Estimated by a model fitted to DFT

## Ag(111) on CoSi(110) (FeSi structure)
estimated r2SCAN+rVV10 results
remark: this method has passed no lab check, and failed one on pairs that react
ideal work of separation (W_sep): 2.07 J m⁻²

## NbRh3(111)/cubic ZnS(110)
estimated r2SCAN+rVV10 results
remark: this method failed a lab check: work of separation
separation work: 1.89 J m⁻²

## Pm-3m HoRh(110) on Fd-3m LaNi2(110)
estimated r2SCAN+rVV10 results
separation work: 2.7 J m⁻²

## LaTe(100)/TmIn3(100)
estimated r2SCAN+rVV10 results
separation work: 1.64 J m⁻²

## LaPd3(111)/VH2(111)
estimated r2SCAN+rVV10 results
separation work: 2.22 J m⁻²

## Au(111)/CoGe(100)
estimated r2SCAN+rVV10 results
separation work: 2.13 J m⁻²

## I4/mmm Rb2CaH4(001) on F-43m CdSe(110)
estimated r2SCAN+rVV10 results
separation work: 0.38 J m⁻²

## P6/mmm TaB2(0001) on Fd-3m YIr2(111)
estimated r2SCAN+rVV10 results
separation work: 4.78 J m⁻²